ML-r2SCAN with HSE06 band edges predicts that the Ti3Ir/GaN(000-1) metal-semiconductor junction (remark: this method failed a lab check) has a Schottky barrier Φn of 0.75 eV.
ML-r2SCAN with HSE06 band edges gives ScPt3 on SiGe(110) (remark: this method failed a lab check) a Schottky barrier Φn of 0.74 eV.